We used a machine-learned model to estimate what the named method would give for every value below; these are not calculations or measurements. Some random noise has been added.

In this work, the association energy (energy cost of separating the pair) for neutral pair from neutral constituents for a gold interstitial defect adjacent to sodium at a substitutional site (Au_{i}–Na_{Ge}) in Ge at the estimated hybrid DFT (HSE06) level is 3.2 eV.
The estimated DFT (r2SCAN) prediction for the segregation energy (minimum dopant energy over interface sites minus its energy within the semiconductor) of one niobium atom in an interstitial position at the interface of MgIn on silicon(001) (remark: an idealized interface) is about -1.52 eV.
For tantalum(110) on palladium silicide (10-11) with hydrogen at an areal density of 8.2 nm^-2 where the two meet (remark: not checked against measurements), the relaxed separation work expected from estimated DFT (r2SCAN) is 2.5 J m⁻².
System: aluminum fluoride (01-12) covered first with 0.90 ML of phosphorus and then with Pt3Sn(111) (remark: not checked against measurements); functional: estimated DFT (r2SCAN); relaxed work of separation (impurity left on the energetically preferred surface): about 0.2 J m⁻².
When Zr on Ge's site next to interstitial Ta in diamond-cubic Ge (Fd-3m) is treated with estimated hybrid DFT (HSE06), the pairing energy for neutral defects (positive = bound) is 1.7 eV.
The binding energy (positive if they attract) (between neutral defects) for O_Te–Mg_Zn in zinc telluride (ZnTe), according to estimated hybrid DFT (HSE06), is about 1.0 eV.
The estimated DFT (r2SCAN) value of the relaxed work of separation for gold(001) on yttrium fluoride (111) with 1.7 atoms of chlorine per square nanometre where the two meet (remark: not checked against measurements) is about 0.04 J m⁻².
Based on estimated DFT (r2SCAN), the relaxed work of adhesion for the potassium(110)/C-terminated ditungsten carbide (110) junction incorporating 6.7e14 atoms/cm² of fluorine (remark: not checked against measurements) is estimated at about 0.8 J m⁻².
Property: binding energy (positive if they attract) (between neutral defects); system: an Al–H defect pair (Alᵢ–Hᵢ) in diamond (C); estimated hybrid DFT (HSE06) value: about 3.77 eV.
